Estimated by a model fitted to DFT

Task: estimate the estimated r2SCAN+rVV10 result for LaCu2(0001)/CaTe(100) (remark: this method failed a lab check: work of separation).
Answer: interface separation energy 0.9 J m⁻²

Task: estimate the estimated r2SCAN+rVV10 result for AlAs(100)/GaAs(100).
Answer: interface separation energy 2.38 J m⁻²

Q: What does estimated r2SCAN+rVV10 give for MoSi2(001)/TiN(100)?
A: The interface separation energy is 1.62 J m⁻².

Q: What does estimated r2SCAN+rVV10 give for Pnma LaScO3(001) on P-43m Cu3VSe4(110)?
A: The interface separation energy is 0.89 J m⁻².

Q: What does estimated r2SCAN+rVV10 give for TiAl(101) on TaN-ended Ta2N(10−11) (ε-Fe2N structure) (remark: this method has passed no lab check, and failed one on pairs that react)?
A: The work of interfacial separation per unit area is 3.1 J m⁻².

Task: estimate the estimated r2SCAN+rVV10 result for Sr2B2O5(101)/OsAs2(010).
Answer: interface separation energy 0.42 J m⁻²

Q: What does estimated r2SCAN+rVV10 give for AcH2(111)/HoTl(111)?
A: The interface separation energy is 1.47 J m⁻².

Q: What does estimated r2SCAN+rVV10 give for CuScO2(11-20)/CsCl(100)?
A: The interface separation energy is 0.64 J m⁻².

Q: What does estimated r2SCAN+rVV10 give for cubic ZrO2(111)/RbDyO2(0001)?
A: The interface separation energy is 0.29 J m⁻².

Task: estimate the estimated r2SCAN+rVV10 result for Ag(100)/Zr3O(0001).
Answer: interface separation energy 3.11 J m⁻²

Task: estimate the estimated r2SCAN+rVV10 result for I4/mmm La2BiO2(103) on P63/mmc Ru(10-10).
Answer: interface separation energy 2.18 J m⁻²

Q: What does estimated r2SCAN+rVV10 give for LaN(100)/BaTe(100)?
A: The interface separation energy is 0.5 J m⁻².

Task: estimate the estimated r2SCAN+rVV10 result for Nb3Sn(110)/Rh2O3(001) (remark: this method failed a lab check: work of separation).
Answer: interface separation energy 5.8 J m⁻²

Q: What does estimated r2SCAN+rVV10 give for W2B(101)/CrB4(100)?
A: The interface separation energy is 5.31 J m⁻².

Task: estimate the estimated r2SCAN+rVV10 result for Nb4N5(001)/ErSb(100).
Answer: interface separation energy 1.45 J m⁻²

Task: estimate the estimated r2SCAN+rVV10 result for ScGe2(010)/RbN3(001) (remark: this method failed a lab check: work of separation).
Answer: interface separation energy 0.91 J m⁻²

Task: estimate the estimated r2SCAN+rVV10 result for Pbcn W2C(010) on Pnnm CrB4(001).
Answer: interface separation energy 5.83 J m⁻²

Task: estimate the estimated r2SCAN+rVV10 result for CuAu(101) on top of cubic perovskite-type SrMoO3(110) (remark: this method has passed no lab check, and failed one on pairs that react).
Answer: work of interfacial separation per unit area 1.25 J m⁻²

Task: estimate the estimated r2SCAN+rVV10 result for TaS3(10-2)/TaNi3(100).
Answer: interface separation energy 2.08 J m⁻²

Task: estimate the estimated r2SCAN+rVV10 result for FeRh(110)/NbB2(10-11).
Answer: interface separation energy 4.1 J m⁻²

Q: What does estimated r2SCAN+rVV10 give for TaIr3(100)/ScAl3(100)?
A: The interface separation energy is 6.59 J m⁻².

Task: estimate the estimated r2SCAN+rVV10 result for P63/mmc Ti3AlC2(0001) on Pnma BaCO3(001) (remark: this method failed a lab check: work of separation).
Answer: interface separation energy 1.04 J m⁻²

Q: What does estimated r2SCAN+rVV10 give for MgAu(110)/Ca4Sb2O(001) (remark: this method failed a lab check: work of separation)?
A: The interface separation energy is 1.09 J m⁻².

Q: What does estimated r2SCAN+rVV10 give for AlGaN2(100) [wurtzite (11-20)]/Ba3W2O9(11-20)?
A: The interface separation energy is 0.82 J m⁻².